These notes report only estimates from a machine-learned model of what the named methods would give, not calculations or measurements. Some random noise has been added.

The value we adopt for the ML-estimated r2SCAN segregation energy (negative when the best interface site is more stable than a site inside the semiconductor) of N occupying one Si site at the interface of NbB2 on Si(110) (remark: an idealized interface) is -2.5 eV.
The value we adopt for the ML-estimated r2SCAN interfacial segregation energy of the Te_Si substitutional defect sitting between the Ni2B film and the Si(111) surface (remark: an idealized interface) is about -1.6 eV.
Entry for the B_Si substitutional defect at an interface site in the Ta/Si(110) stack (remark: an idealized interface): ML-estimated r2SCAN minimum segregation energy (interface minus semiconductor interior, at the most favourable site) = -0.3 eV.
If you need the interface segregation energy (lowest-energy interface site minus semiconductor bulk site) for B on the Si sublattice in the interfacial region of NbPt2/Si(111) (remark: an idealized interface), ML-estimated r2SCAN gives -0.66 eV.
Next is substitutional Ge on the Si site at the interface between Mo3Si and Si(111) (remark: an idealized interface), where ML-estimated r2SCAN puts the interfacial segregation energy at 0.1 eV.
For the segregation energy (energy change on moving the dopant from inside the semiconductor to its most stable interface site) of N at a site normally held by Si at the boundary between Si(111) and a film of Sc5Si3 (remark: an idealized interface), ML-estimated r2SCAN yields -3.16 eV.
If ML-estimated r2SCAN is used for an extra vanadium atom between lattice sites at the buried interface of Be-covered SiGe(001) (remark: an idealized interface), the resulting best-site segregation energy is -1.7 eV.
In this work, the segregation energy per dopant atom for the Co_i defect located at the Si(111)/Al boundary (remark: an idealized interface) at the ML-estimated r2SCAN level is about -2.3 eV.
Here the interface segregation energy (referenced to the dopant inside the semiconductor, negative if the best interface site attracts it) for the F_i defect at the interface of Si(001) with an overlayer of amorphous Ta0.7La0.3O2.2 (remark: an idealized interface; a learned potential made the glass) is given by ML-estimated r2SCAN as -2.2 eV.
For the Yb/Si(001) heterointerface hosting As substituting for Si (remark: an idealized interface), the ML-estimated r2SCAN segregation energy per dopant atom is -1.4 eV.
Question: For an interface between Ta3Au (relaxed from COD 1510309) and Si(110) containing interstitial Ta (remark: an idealized interface), what is the segregation energy in ML-estimated r2SCAN? Answer: -3.5 eV.
The short answer is that the ML-estimated r2SCAN segregation energy (minimum dopant energy over interface sites minus its energy within the semiconductor) for an interstitial Pd atom at the Si(110) face beneath a layer of LaIr2 (relaxed from COD 2310884) (remark: an idealized interface) is -2.6 eV.
